# Properties predicted by machine learning for possibly hypothetical materials

Q: What does ML-r2SCAN give for SrV3O7 (Pmmn)?
A: The estimated band gap is 1.64 eV.

Q: What does ML-HSE06 with spin–orbit coupling give for the interface of In0.75Ga0.25As0.1875P0.8125 with MgSeTe (75% Te) grown on InP(110) (remark: this method failed a lab check)?
A: The CBO (MgSe0.25Te0.75 − In0.75Ga0.25As0.1875P0.8125) is 0.95 eV.